Values estimated by a neural network for real and hypothetical materials

Calculations on Br1 Cl2 O1 Rb5 [No. 71] with ML-r2SCAN+rVV10 yield an electron mass (along c) of 0.46 m_e. Calculations on TaAl6Zn [P4/mmm] with ML-DFT-r2SCAN yield a permittivity at 633 nm (ε1) of 1.9. Calculations on BaCoAgP [P4/nmm] with ML-DFT-r2SCAN yield a largest spin moment within a sphere of 0.59 μB. With ML-DFT-r2SCAN, we obtain for Ge3 Ir1 Mg2 Y6 [No. 186] a reflectance (633 nm) of 48.5 %. With ML-DFT-r2SCAN, we obtain for As3 Au1 La2 Ni4 [No. 115] an absorption of a small sphere in water (700 to 1350 nm) of 6.85 μm²/μm³. Calculations on Ni4 Pb1 Ru8 Zr3 [No. 123] with ML-DFT-r2SCAN yield a wavelength (dip in reflectance) of 478 nm. With ML-DFT-HSE06, we obtain for Cu1 O6 Sb1 Zn2 [No. 1] a reflectance below the gap of 0.162. Calculations on Cs2OsF6 [P-3m1] with ML-DFT-r2SCAN yield a distance to the next conduction band of its spin of 0.00 eV.